Rough figures, taken from calculations and perturbed at random.

Question: For the vacancy–Nb complex (V_{Ti}–Nb_{Ti}) in antiferrodistortive SrTiO₃ (remark: sensitive to the host's soft mode; the perfect host can distort, which the reference lacks; the host may rearrange around Nb_Ti–v_Ti(0); Nb_Ti–v_Ti can rearrange into a lower defect; the host may rearrange around v_Ti(0); v_Ti can rearrange into a lower defect), what is the binding energy Eb for neutral defects (positive = bound) in approximate hybrid DFT (HSE06)? Answer: 1.80 eV.
The binding energy Eb for neutral defects (positive = bound) for the Al–Al complex (Al_{Ga}–Al_{Ga}) in monoclinic InGaZnO₄ (No. 10, ordered alloy structure), according to approximate hybrid DFT (HSE06), is about 0.4 eV.
For reference, the approximate hybrid DFT (HSE06) binding energy Eb for neutral defects (positive = bound) for the Si–B complex (Si_{Hf}–B_{Si}) in tetragonal HfSiO₄ (No. 141) is about 1.57 eV.
This section concerns the S–S complex (S_{O}–S_{O}) in ZnO, whose binding energy Eb for neutral defects (positive = bound) in approximate hybrid DFT (HSE06) is about 0.3 eV.
Density functional theory with approximate hybrid DFT (HSE06) puts the binding energy Eb for neutral defects (positive = bound) for the vacancy–O complex (V_{N}–O_{N}) in orthorhombic Si₂N₂O (No. 36) (remark: v_N(0) can rearrange into a lower defect; v_N can rearrange into a lower defect) at 3.3 eV.
Question: For the P–C complex (P_{Si}–C_{Si}) in 4H-SiC, what is the binding energy Eb for neutral defects (positive = bound) in approximate hybrid DFT (HSE06)? Answer: about 0.1 eV.
The binding energy Eb for neutral defects (positive = bound) for the S–Ge complex (S_{N}–Ge_{Al}) in AlN, according to approximate hybrid DFT (HSE06), is 2.07 eV.
The binding energy Eb for neutral defects (positive = bound) that approximate hybrid DFT (HSE06) assigns to the vacancy–Hf complex (V_{Si}–Hf_{Si}) in quartz (SiO₂) (No. 154) (remark: Hf_Si–v_Si can rearrange into a lower defect) is about 2.75 eV.
If approximate hybrid DFT (HSE06) is used for the Mg–Cd complex (Mg_{Ga}–Cd_{Ga}) in GaP, the resulting binding energy Eb for neutral defects (positive = bound) is 0.08 eV.
Approximate hybrid DFT (HSE06) binding energy Eb for neutral defects (positive = bound) for Mo on In's site next to Zr on In's site in bixbyite In2O3 (Ia-3): about 0.0 eV.
We report the approximate hybrid DFT (HSE06) binding energy Eb for neutral defects (positive = bound) for the H–N complex (Hᵢ–N_{O}) in tetragonal HfSiO₄ (No. 141) as about 5.71 eV.
The approximate hybrid DFT (HSE06) result for the binding energy Eb for neutral defects (positive = bound) of the vacancy–Al complex (V_{O}–Al_{Zr}) in monoclinic HfZrO₄ (No. 7, ordered alloy structure) is 3.74 eV.
The table lists the approximate hybrid DFT (HSE06) binding energy Eb for neutral defects (positive = bound) for Cd on Ga's site next to Si on Ga's site in zinc-blende GaP (F-43m) as 2.62 eV.
[approximate hybrid DFT (HSE06)] The binding energy Eb for neutral defects (positive = bound) for the Li–B complex (Liᵢ–B_{Si}) in Si is about 1.35 eV.
With the approximate hybrid DFT (HSE06) functional, the binding energy Eb for neutral defects (positive = bound) for the F–B complex (Fᵢ–B_{Si}) in Si works out to about 2.08 eV.
